ML-r²SCAN+rVV10 gives TlCuS(0001) surface (P6̄m2, no. 187) an ionization potential of 3.51 eV. ML-DFT (r2SCAN) predicts that amorphous ZnTeSeS (atomic ratio Zn:Te:Se:S = 32:17:33:18) (remark: a learned potential made the glass) has a static relative permittivity εr of 14.7. ML-r²SCAN+rVV10 with HSE06 band edges gives PtF₄ (010) covered by Si (110), coincidence cell 2 a VBM of the film relative to the substrate of 1.64 eV. ML-DFT (r2SCAN) predicts that Y₆Zn₉In₆Ga₂Ge₂Rh₃ (Pmn2₁, no. 31) has a K0 of 89 GPa. ML-r²SCAN with HSE06's shift gives amorphous InTeS (atomic ratio In:Te:S = 11:71:18) (remark: a learned potential made the glass; this method failed a lab check) an estimated Tauc bandgap Eg of 0.60 eV. ML-r²SCAN+rVV10 gives a HfTe₂ contact to ML SnSe₂ a work of separation without relaxation of 0.22 J/m2. ML-r²SCAN+rVV10 gives AlSb (110) on top of Ge (110), coincidence cell 2 (remark: this method failed a lab check) an ideal work of separation of 1.55 J/m2. an ML model of a dielectric-dependent hybrid with spin–orbit coupling gives the β-Al₀.₅In₀.₅GaO₃–β-Al₀.₅In₀.₂₅Ga₁.₂₅O₃ heterointerface on β-Ga₂O₃(2̄01) (remark: this method failed a lab check) a VBM of the first layer relative to the second layer of 0.25 eV. ML-DFT (r2SCAN) predicts that a Rh₂Ge/Si (110) Schottky contact has an areal energy density of the interface of -0.82 J/m2. ML-DFT (r2SCAN) gives SrGeN₂ (Pna2₁, no. 33) a static dielectric constant of 13.6. ML-r²SCAN with hybrid band edges gives a film of a-La₀.₈Zr₀.₂O₁.₆ on GaN (remark: a learned potential made the glass; this method failed a lab check) an electron tunneling barrier of 1.75 eV. ML-r²SCAN+rVV10 with HSE06 band edges gives rhombohedral trifluoride-type AlF₃ (112̄0) with a Cu (111) overlayer a ΦBn of 1.78 eV. ML-DFT (r2SCAN) gives amorphous Ti31W33Co13N23 (remark: a learned potential made the glass) a density ρ of 11.02 g/cc. an ML model of the study of adsorption in HSE06+D4 (starting from r²SCAN's structures) gives Ti₆GaGe(111) surface (Fm3̄m, no. 225) a HCOO adsorption energy (HSE06+D4) of -3.88 eV. ML-r²SCAN+rVV10 predicts that tetragonal MoO₂ (101) on top of WC (101̄0) (remark: this method failed a lab check) has an ideal work of separation of 3.18 J/m2. ML-DFT (r2SCAN) predicts that Al₂₄V₂In₃Si₂Ni₈ (Pbam, no. 55) has a shear modulus of 80 GPa. ML-DFT (r2SCAN) gives CaHf₇O₁₅(001) surface (P1̄, no. 2) a γ_surf of 1.15 J/m2. ML-DFT (r2SCAN) predicts that a Hf₄CuSi₄/InAlAs₂ (001) Schottky contact has an areal energy density of the interface of 0.58 J/m2. ML-r²SCAN+rVV10 gives RbHgF₃ (110) on top of ZnO (112̄0) (remark: this method failed a lab check) an ideal work of separation of 1.14 J/m2. ML-DFT (r2SCAN) predicts that a CaY/a-HfO₂ stack (remark: a learned potential made the glass) has an ideal work of separation with unrelaxed surfaces of 3.29 J/m2. ML-r²SCAN with HSE06's shift predicts that amorphous Si79Al21 oxynitride with 71% N (remark: a learned potential made the glass; this method failed a lab check) has an estimated Tauc bandgap Eg of 4.88 eV. ML-r²SCAN with HSE06's shift gives amorphous SiTeSeS (atomic ratio Si:Te:Se:S = 38:19:23:20) (remark: a learned potential made the glass; this method failed a lab check) an estimated Tauc bandgap Eg of 2.01 eV. ML-r²SCAN with HSE06's shift gives amorphous Zr64Ca32Al4 oxide (remark: a learned potential made the glass; this method failed a lab check) an estimated Tauc bandgap Eg of 5.29 eV. ML-r²SCAN+rVV10 predicts that La₁₀Si₈O₃ (101̄0) on top of LiZn (111) (remark: this method failed a lab check) has an ideal work of separation of 1.47 J/m2.